# ML estimates for materials that may not exist (not simulated directly)

Within ML-r2SCAN+rVV10, a-Sb0.42As0.31Te0.27 (remark: a learned potential made the glass) is found to have a density of 5.80 g/cm³.

amorphous Hf82W15Fe3 oxide was studied in ML-r2SCAN+rVV10 (remark: a learned potential made the glass), where its density equals 8.62 g/cm³.

Within ML-DFT (r2SCAN), amorphous Ni81P15Fe4 (remark: a learned potential made the glass) is found to have a density of 8.36 g/cm³.

Within ML-r2SCAN+rVV10, amorphous Sn42Ga42Mg16 oxide (remark: a learned potential made the glass) is found to have a density of 5.71 g/cm³.

Within ML-r2SCAN+rVV10, amorphous Mg38Sn32In30 oxide (remark: a learned potential made the glass) is found to have a density of 5.71 g/cm³.

a-W0.49Ti0.37Hf0.07Zr0.07O2.49 was studied in ML-r2SCAN+rVV10 (remark: a learned potential made the glass), where its density equals 5.31 g/cm³.

amorphous Fe74Si26 oxynitride with 11% N was studied in ML-r2SCAN+rVV10 (remark: a learned potential made the glass), where its density equals 4.30 g/cm³.

amorphous aluminum scandium silicon hafnium oxynitride (Al0.61Sc0.21Si0.13Hf0.05O0.95N0.427) was studied in ML-r2SCAN+rVV10 (remark: a learned potential made the glass), where its density equals 3.65 g/cm³.